Estimated by a model fitted to DFT

Formula; Space group; Case; Method; Result
Si; Fd-3m; Cr_i [+1], diamond-cubic; estimated HSE06; migration energy 0.85 eV
GaN; -; Ag(i)^+2, wurtzite; ML-predicted r2SCAN; diffusion barrier 0.84 eV